formula & method & remark & static dielectric constant \\
\hline
amorphous hafnium tungsten yttrium titanium oxide (W/(Hf+W+Y+Ti) = 0.25, Y/(Hf+W+Y+Ti) = 0.19, Ti/(Hf+W+Y+Ti) = 0.17) & ML-r2SCAN & a learned potential made the glass & 17.3 \\
amorphous Ge53Se29S18 & ML-r2SCAN & a learned potential made the glass & 20.2 \\
amorphous silicon tantalum oxide (Ta/(Si+Ta) = 0.22) & ML-r2SCAN & a learned potential made the glass & 5.58 \\
amorphous magnesium boron oxide (B/(Mg+B) = 0.06) & ML-r2SCAN & a learned potential made the glass & 9.6 \\
amorphous Ge–Te–Se (37 at.% Ge, 11 at.% Te and 52 at.% Se) & ML-r2SCAN & a learned potential made the glass & 12.4 \\
amorphous tungsten niobium tin zirconium oxide (Nb/(W+Nb+Sn+Zr) = 0.13, Sn/(W+Nb+Sn+Zr) = 0.06, Zr/(W+Nb+Sn+Zr) = 0.06) & ML-r2SCAN & a learned potential made the glass & 11.9 \\
amorphous PTaON (17.6 at.% P, 13.9 at.% Ta, 47.9 at.% O and 20.5 at.% N) & ML-r2SCAN & a learned potential made the glass & 11.3 \\
amorphous SiBON (25.3 at.% Si, 11.9 at.% B, 51.5 at.% O and 11.3 at.% N) & ML-r2SCAN & a learned potential made the glass & 4.18 \\